Surrogate-model predictions

With ML-estimated r²SCAN+rVV10, we obtain for a Fe2P-type Pd₂Si(0001)/hexagonal V₂AlC(0001) junction a separation work of 4.05 J/m².

Calculations on a cubic TiIr₃(111)/cubic MgAg(100) junction with ML-estimated r²SCAN+rVV10 yield a separation work of 3.13 J/m².

Calculations on P63mc CuI(10-10) on P-3m1 MgO2H2(0001) with ML-estimated r²SCAN+rVV10 yield a separation work of 0.21 J/m².

Calculations on a hexagonal Zr₅Ge₃(101̄0)/anti-ThCr2Si2-type Gd₂BiO₂(001) junction with ML-estimated r²SCAN+rVV10 yield a separation work of 2.69 J/m².